Estimated by a model fitted to DFT

estimated r²SCAN+rVV10 gives Fm$\bar{3}$m ZrN(100) grown on R3m NiS(11$\bar{2}$0) an ideal work of separation of 2.16 J/m².